Ba2Ga2Pd15 (R-3m, no. 166) by ML-r²SCAN -> ε2 at 2 eV excluding the intraband (Drude) term 19
Cs2Y2US6 (C2/m, no. 12) by ML-r2SCAN+rVV10 shifted to the HSE06 gap -> maximum theoretical PV efficiency for a 0.5-micrometer-thick absorber (direct absorption only) 4 %
NaSrHfNbO6 (F-43m), (311) surface, from the bulk band edges by ML-HSE -> electron affinity χ 2.8 eV
Ca2BePtSn4 (Amm2, no. 38) by ML-r²SCAN -> ε2 at 1.25 eV excluding the intraband (Drude) term 20
Co13Ni10B6 (I4/mmm, no. 139) by ML-r²SCAN -> magnetic energy difference ΔE = E_other − EFM (lowest-energy other order) 20 meV per magnetic atom
Pd5AuZr6 (Cmmm, no. 65) by ML-r²SCAN -> minimum Drude plasma frequency over polarization directions 5.1 eV
CaGeCo (P4/nmm, no. 129) by ML-r²SCAN -> 650 nm reflectance 48 %
AgCuGaF6 (C2/c, no. 15) by ML-r²SCAN -> stiffness coefficient c13 34 GPa
sodium iodide (F-43m, no. 216) by ML-DD-r2SCANH with spin-orbit coupling -> offset of the lowest direct gap above the band gap computed with DD-r²SCANH 0.00 eV
calcium peroxide (I4/mmm, no. 139) by ML-r2SCAN + SOC -> α (VB spin splitting) 0.000 eV Å
NaAgCdSe2 (P3m1, no. 156), at 300 kelvin by ML-r2SCAN+rVV10 -> lattice thermal conductivity at a grain size of 100 nm 0.7 W m⁻¹ K⁻¹
V2Mn3Al (P-3m1) by ML-r²SCAN -> CIELAB lightness L* 75